Estimated by a model fitted to DFT

Formula, Case, Method, Result
baddeleyite-type hafnium oxide, Mg replacing Hf complexed with a vanadium interstitial defect, surrogate HSE06, pair binding energy (positive = bound) for neutral defects 6.48 eV
baddeleyite (zirconia), Ag replacing Zr complexed with Al replacing Zr, estimated HSE06, pair binding energy (positive = bound) for Fermi level at the host's own trapped hole's level 0.62 eV
4H-silicon carbide, Al replacing Si complexed with Al replacing Si, ML-predicted HSE06, pair binding energy (positive = bound) for neutral defects 0.23 eV